# Neural-network predictions for real and hypothetical materials (not first-principles results)

[ML-r2SCAN+rVV10] PtIn2GeS5 (space group P4/mmm): heat of formation = -0.44 eV atom⁻¹
[ML-r2SCAN+U] nickel tantalate (space group R3), 300 K: phonon thermal conductivity of the isotopically pure crystal = 7.1 W/m·K
[ML-HSE06+SOC] Zn0.0625Cd0.9375Te/Al0.9375Ga0.0625As0.375Sb0.625 on InP(001) (remark: this method failed a lab check): conduction band discontinuity ΔEc (positive if higher in Al0.9375Ga0.0625As0.375Sb0.625) = 0.34 eV
[ML-r2SCAN with HSE06 band edges] 4H-SiC(0001) with an Y2Au overlayer (remark: this method failed a lab check): φBn = 1.21 eV
[ML-r2SCAN] strontium hexafluorogermanate (space group C2/c): predicted Eg = 7.07 eV
[ML-r2SCAN] Hf4Tc3NiGe4Pt2 (space group P-1): heat of formation = -0.72 eV atom⁻¹
[an ML model of a learned potential] amorphous Mg66Si34 oxynitride with 12% N: density = 2.82 g/cm3
[an ML model of an optimally tuned hybrid with spin-orbit coupling] Mg6TiO8 (space group R-3m): predicted Eg = 6.73 eV
[ML-HSE06] CaYAgS3 (space group Cmcm): predicted Eg = 2.63 eV
[ML-r2SCAN+rVV10 with HSE06 band edges] monolayer ZrSe2 on Y(10-10) (remark: this method failed a lab check): φBn = 0.33 eV
[ML-r2SCAN+rVV10] I-42d MgGeAs2(001) on Pnnm OsAs2(010) (remark: this method failed a lab check): work of separation per unit area = 1.65 J/m2
[ML-r2SCAN] SiO2/HfO2 (amorphous, oxide dipole layer with Sr/V = 75/25) (remark: a learned potential made the glass; this method failed a lab check; the HfO2 is largely crystalline): ΔVth = -0.917 V